Estimates, from a fitted model

Specification: ML-estimated band gap of HgCo₂S₄, 1.0 eV
Specification: ML-estimated band gap of EuSr₃SiP₃O₁₄, 2.9 eV